ML estimates for materials that may not exist (not simulated directly)

- rhombohedral cesium potassium gallium chloride CsKGa₂Cl₈ (R3̄): ML-r²SCAN+rVV10 effective mass (holes) 12.3 mₑ
- Li12RhZn6 (R-3): ML-r²SCAN+rVV10 estimated bandgap 0.00 eV
- β-Ga₂O₃(001)/Nb₄N₅ interface: ML-r²SCAN interface energy E_int 0.81 J m⁻²
- cubic intermetallic BaTi₂Rh₁₇Pb₂ (Fm3̄m): ML-r²SCAN E_f -0.24 eV per atom